compound & space group & method & estimated band gap [eV] \\
\hline
AgGa$_{3}$As$_{2}$Se$_{2}$ & C2, No. 5 & ML-HSE06 hybrid DFT & 1.01 \\
Ca$_{2}$SnSiAs$_{4}$ & I$\bar{4}$, No. 82 & ML-HSE06 hybrid DFT & 1.75 \\
Cs3NaU3Se8 & R-3m & ML-HSE06 hybrid DFT & 2.07 \\
TaNb$_{6}$Zn & Amm2, No. 38 & ML-HSE06 hybrid DFT & 0.00 \\